ML-r2SCAN meta-GGA gives Y3N2 (R-3c) a plasmonic quality −ε1/ε2 at 633 nm of 0.06.
ML-r2SCAN meta-GGA gives Ga₅CoCa (P4/mmm) a plasmonic quality −ε1/ε2 at 633 nm of 0.07.
ML-r2SCAN meta-GGA gives IrSn₄TiSc₂La₃₁ (P4̄m2) a plasmonic quality −ε1/ε2 at 633 nm of 0.50.
ML-r2SCAN meta-GGA gives YScPd (P4/nmm) a plasmonic quality −ε1/ε2 at 633 nm of 0.20.
ML-r2SCAN meta-GGA gives Ga₂Cu₃Sr₄ (C2/m) a plasmonic quality −ε1/ε2 at 633 nm of 0.74.
ML-r2SCAN meta-GGA predicts that FPd₂Ga (Cmcm) has a plasmonic quality −ε1/ε2 at 633 nm of 0.13.
ML-r2SCAN meta-GGA gives Fe₃Zn₄Al₇Mn₃Ba (P3m1) a plasmonic quality −ε1/ε2 at 633 nm of 0.06.
ML-r2SCAN meta-GGA predicts that Ni₂Cd₁₅ZnNbHf₄ (Cmcm) has a plasmonic quality −ε1/ε2 at 633 nm of 0.14.
ML-r2SCAN meta-GGA predicts that ZnPdCo₂Sc₄ (R3̄m) has a plasmonic quality −ε1/ε2 at 633 nm of 0.06.
ML-r2SCAN meta-GGA gives RuTiMg₂Si₂ (Ibam) a plasmonic quality −ε1/ε2 at 633 nm of 0.02.
ML-r2SCAN meta-GGA gives LaNi2Zn9 (I41/amd) a plasmonic quality −ε1/ε2 at 633 nm of 0.20.
ML-r2SCAN meta-GGA predicts that PtPd₂OsB (P6̄2m) has a plasmonic quality −ε1/ε2 at 633 nm of 0.36.